Mg₄Sn₂Ge₃Sb₆ [R3̄m] / ML-r²SCAN / estimated energy gap 0.00 eV
junction between CaHfO₃ and SrHfO₃ grown on BaSn₀.₇₅Ti₀.₂₅O₃(001) / an ML model of a dielectric-dependent hybrid+SOC (remark: this method failed a lab check) / valence-band edge of the first layer above that of the second layer 0.13 eV
ErPt₂Si [Pnma] / ML-r²SCAN / shear modulus G 61 GPa
(0 0 1) Ca₂Cu₅Si₂ surface [Cmcm] / ML-r²SCAN / workfunction 3.00 eV
Rh₃Te₂ on BeTe(110) / ML-r²SCAN / interfacial energy σ 0.57 J m-2
Ga₂SeS₂ [C2/m], point defect V(Se), in the growth that favours it most / ML-r2SCAN+rVV10 with HSE06 band edges (remark: further charges may be stable) / formation energy ΔE_f with the Fermi level at the center of the bandgap 1.52 eV
interface between Rh(001) and Ta₂C(0001) / ML-r2SCAN+rVV10 (remark: this method failed a lab check) / separation work 6.47 J m-2
(2 1 1) TiRhZn surface [P4/nmm] / ML-r2SCAN+rVV10 / surface energy 2.18 J m-2
Tl2TeO4 [P4122] / ML-G0W0 with spin-orbit coupling / estimated energy gap 3.36 eV
Ba₂GaNbO₆ [Fm3̄m], point defect Ru(Nb) / ML-r2SCAN with HSE06 band edges (remark: further charges may be stable) / acceptor ionization energy (0/1-) 2.26 eV
KLiSO₄ (lithium potassium sulphate) [P3m1], (112̄0) surface / ML-r²SCAN / ionisation energy 6.76 eV
SrWO₄(001) on InPO₄(011) / ML-r2SCAN+rVV10 (remark: this method failed a lab check) / ideal work of separation (W_sep) 0.95 J m-2
AlGaAs₂(100) [zincblende (110)] with a Nb₂Se₃(101̄) overlayer / ML-r2SCAN+rVV10 with HSE06 band edges (remark: this method failed a lab check) / Schottky barrier Φ_n 1.15 eV
Rb3NaRu2O8 [P-3m1], (0001) surface, from the bulk band edges / ML-r²SCAN / ionisation energy 3.85 eV
MgZrZn₄F₁₄ [P2₁] / ML-r²SCAN / electronic dielectric constant 2.30
melt-quenched amorphous Si–Al–Y–O–N (24 at.% Si, 11.1 at.% Al, 3.1 at.% Y, 47 at.% O and 14.8 at.% N) / ML-r²SCAN (remark: a learned potential made the glass) / form. energy -2.53 eV per atom
TbMoO4F [P21/c] / ML-HSE / electronic dielectric constant 3.30
CuBe₃CoO₅ [R3m] / ML-r2SCAN+U / shear modulus G 112 GPa
Mg₂CuAg₂AuF₁₂ [Cmc2₁] / ML-r²SCAN (remark: without LO-TO splitting) / highest optical phonon frequency at Γ 549 cm⁻¹
melt-quenched amorphous Si–Y–La–O–N (28 at.% Si, 6.7 at.% Y, 2.6 at.% La, 48.3 at.% O and 14.4 at.% N) / ML-r2SCAN+rVV10 (remark: a learned potential made the glass) / energy of formation from the elements -2.71 eV per atom
TiO₂(101) [P4₂/mnm]/Mg₃BN₃(101̄0) junction / ML-r2SCAN+rVV10 with HSE06 band edges / valence-band edge of the film above that of the substrate -1.55 eV
junction between Al₀.₅Bi₀.₅Ga₀.₅Y₀.₅O₃ and LaGa₀.₅Sc₀.₅O₃ grown on KTaO₃(001) / an ML model of a dielectric-dependent hybrid+SOC (remark: this method failed a lab check) / valence-band edge of the first layer above that of the second layer 0.74 eV
AgAlS₂ (silver aluminum disulfide) [I4̄2d], point defect Al(S) / ML-r2SCAN with HSE06 band edges (remark: further charges may be stable) / acceptor ionization energy (0/1-) 2.35 eV
body-centered cubic magnesium metal, point defect V(Mg)[0], Mg-rich / ML-r²SCAN / E_f 0.74 eV